Estimated by a model fitted to DFT

With estimated HSE06, we obtain for the P<sub>Si</sub>-Be<sub>C</sub> associate in 3C-SiC [F-43m, cubic] (remark: shallow levels aren't counted) a trap level E<sub>t</sub> − E<sub>v</sub> (+/0) of 0.47 eV. With ML-predicted HSE06, we obtain for the Nb<sub>Zr</sub>-K<sub>Zr</sub> associate in monoclinic ZrO<sub>2</sub> (remark: shallow levels aren't counted) a trap level E<sub>t</sub> − E<sub>v</sub> (2+/0) of 0.88 eV. With surrogate HSE06, we obtain for the La<sub>Y</sub>-La<sub>Y</sub> associate in C-type Y<sub>2</sub>O<sub>3</sub> (remark: shallow levels aren't counted) a trap level E<sub>t</sub> − E<sub>v</sub> (+/0) of 0.39 eV. With ML-estimated HSE06, we obtain for the Y<sub>Hf</sub>-In<sub>Hf</sub> associate in monoclinic HfO<sub>2</sub> [P2<sub>1</sub>/c, monoclinic] (remark: shallow levels aren't counted) a trap level E<sub>t</sub> − E<sub>v</sub> (+/0) of 0.28 eV. With surrogate HSE06, we obtain for C on O's site next to a vacancy of Be in wurtzite BeO [P63mc] (remark: shallow levels aren't counted) a trap level E<sub>t</sub> − E<sub>v</sub> (2-/4-) of 5.87 eV. With estimated HSE06, we obtain for interstitial Be next to interstitial Mn in wurtzite GaN [P63mc] (remark: shallow levels aren't counted) a trap level E<sub>t</sub> − E<sub>v</sub> (2+/+) of 2.88 eV. Calculations on the Cr<sub>i</sub>-Nb<sub>Si</sub> associate in sinoite (Si<sub>2</sub>N<sub>2</sub>O) with surrogate HSE06 (remark: shallow levels aren't counted) yield a trap level E<sub>t</sub> − E<sub>v</sub> (3+/2+) of 0.53 eV. With ML-predicted HSE06, we obtain for the Na<sub>Hf</sub>-In<sub>Hf</sub> associate in ordered Hf<sub>0.5</sub>Zr<sub>0.5</sub>O<sub>2</sub> [Pc, monoclinic] (an ordered alloy) (remark: shallow levels aren't counted) a trap level E<sub>t</sub> − E<sub>v</sub> (0/-) of 0.99 eV. Calculations on the Cu<sub>i</sub>-Ga<sub>N</sub> associate in h-BN with ML-estimated HSE06 (remark: shallow levels aren't counted) yield a trap level E<sub>t</sub> − E<sub>v</sub> (+/0) of 2.32 eV. With ML-predicted HSE06, we obtain for the Mg<sub>Ge</sub>-As<sub>Ge</sub> associate in rutile GeO<sub>2</sub> (remark: shallow levels aren't counted) a trap level E<sub>t</sub> − E<sub>v</sub> (0/-) of 0.85 eV. With ML-predicted HSE06, we obtain for the Fe<sub>i</sub>-Cd<sub>Si</sub> associate in diamond cubic Si (remark: shallow levels aren't counted) a trap level E<sub>t</sub> − E<sub>v</sub> (0/-) of 0.85 eV. With ML-predicted HSE06, we obtain for Ca on C's site next to Sn on C's site in C [Fd-3m] (remark: shallow levels aren't counted) a trap level E<sub>t</sub> − E<sub>v</sub> (-/2-) of 4.99 eV. Calculations on the H<sub>i</sub>-Cl<sub>i</sub> associate in zinc-blende GaAs [F-43m, cubic] with surrogate HSE06 (remark: shallow levels aren't counted) yield a trap level E<sub>t</sub> − E<sub>v</sub> (2+/0) of 0.2 eV. Calculations on Te on N's site next to a vacancy of N in β-Si3N4 [P63/m] with ML-predicted HSE06 (remark: shallow levels aren't counted) yield a trap level E<sub>t</sub> − E<sub>v</sub> (2+/+) of 1.99 eV. Calculations on the Fe<sub>i</sub>-Cd<sub>Si</sub> associate in α-quartz SiO<sub>2</sub> [P3<sub>2</sub>21, trigonal] with ML-HSE06 (remark: shallow levels aren't counted) yield a trap level E<sub>t</sub> − E<sub>v</sub> (+/0) of 2.2 eV. With estimated HSE06, we obtain for Br on O's site next to interstitial H in bixbyite In2O3 [Ia-3] (remark: shallow levels aren't counted) a trap level E<sub>t</sub> − E<sub>v</sub> (4+/2+) of 0.07 eV.